Surrogate-model predictions

Within ML-HSE06, a single H interstitial and In substituting for Ge side by side in zinc-blende SiGe (an ordered alloy) is found to have a binding energy associated with In_Ge(-1) + H_i(+1) → In_Ge–H_i(0) of 0.72 eV.

Within ML-predicted HSE, the complex formed by a Ge substitutional and a vanadium interstitial defect in Si is found to have a pairing energy for (Ge_Si-vanadium_i)^{0} formed from Ge_Si^{0} + vanadium_i^{0} (energy released on pairing) of 0.03 eV.

A nearest-neighbor pair of substitutional scandium on the titanium sublattice and copper in place of one titanium atom in anatase TiO2 was studied in estimated HSE06, where its energy gain upon Cu_Ti(-1) + Sc_Ti(-1) → Cu_Ti–Sc_Ti(-2) equals 0.1 eV.

A nearest-neighbor pair of S in place of one O atom and La substituting for In in bixbyite In2O3 was studied in ML-HSE06, where its binding energy at E_F = mid-gap equals 0.16 eV.

The Mg_Si-Sb_C complex in 4H-SiC was studied in ML-predicted HSE06, where its complex binding energy for total charge +2 equals 1.75 eV.

The first-neighbour pair formed by a single H interstitial and Mn occupying one Al site in zinc-blende AlAs was studied in ML-estimated HSE06, where its binding energy, neutral complex from neutral partners equals 1.58 eV.

Within ML-predicted HSE06, a nearest-neighbor pair of interstitial Li and interstitial F in cubic GaAs is found to have a binding energy for all-neutral constituents of 1.79 eV.

Within estimated HSE06, the nearest-neighbour configuration of Sn at a site normally held by Zn and Si substituting for S in sphalerite (ZnS) is found to have a binding energy for E_F pinned at mid-gap of 2.52 eV.

Within estimated HSE06, Br on O's site next to Y on Si's site in α-quartz SiO2 is found to have an energy gain upon Br_O(+1) + Y_Si(-1) → Br_O–Y_Si(0) of 2.18 eV.

Within ML-estimated HSE06, Mg substituting for Cu next to Y in place of one Cu atom in cuprite Cu2O is found to have a binding energy (positive if they attract) (Fermi level at mid-gap) of -0.04 eV.

Silicon at a carbon site beside substitutional lutetium on the carbon sublattice in diamond was studied in surrogate HSE06, where its binding energy (positive if they attract) (Fermi level at mid-gap) equals -0.14 eV.

The first-neighbour pair formed by a single Li interstitial and S substituting for O in monoclinic ZrO2 was studied in ML-HSE06, where its energy gain upon S_O(+2) + Li_i(+1) → S_O–Li_i(+3) equals -0.12 eV.